Approximate values from a learned model for real and hypothetical materials (not calculations)

Within ML-r2SCAN+rVV10, amorphous Si70La30 oxide (remark: a learned potential made the glass) is found to have an E_form of -3.23 eV per atom. Within ML-r²SCAN, melt-quenched amorphous Fe0.76W0.09B0.15 (remark: a learned potential made the glass) is found to have an E_form of 0.12 eV per atom. Within ML-r2SCAN+rVV10, amorphous Ta53Cd42C5 at 2.089 g/cm³ (remark: a learned potential made the glass) is found to have an E_form of 0.30 eV per atom. Within ML-r2SCAN+rVV10, glassy Ta0.38Zr0.06Te0.56 (remark: a learned potential made the glass) is found to have an E_form of -0.31 eV per atom. Within ML-r2SCAN+rVV10, glassy Si0.81Ca0.15Zn0.04O1.81 (remark: a learned potential made the glass) is found to have an E_form of -2.99 eV per atom. amorphous Fe69Ta20Si11 was studied in ML-r²SCAN (remark: a learned potential made the glass), where its E_form equals 0.03 eV per atom. glassy La0.8Al0.12Ba0.08O1.46 was studied in ML-r2SCAN+rVV10 (remark: a learned potential made the glass), where its E_form equals -3.58 eV per atom. Within ML-r²SCAN, melt-quenched amorphous Ni0.53Ga0.11B0.36 (remark: a learned potential made the glass) is found to have an E_form of -0.16 eV per atom. Within ML-r2SCAN+rVV10, amorphous B50Fe43Zn7 oxide (remark: a learned potential made the glass) is found to have an E_form of -2.30 eV per atom. Within ML-r2SCAN+rVV10, glassy In0.05Si0.11Se0.84 (remark: a learned potential made the glass) is found to have an E_form of -0.14 eV per atom. Within ML-r2SCAN+rVV10, amorphous La68Co32 oxide (remark: a learned potential made the glass) is found to have an E_form of -3.17 eV per atom. Within ML-r2SCAN+rVV10, amorphous Zr65Ti24Sc11 oxide (remark: a learned potential made the glass) is found to have an E_form of -3.60 eV per atom.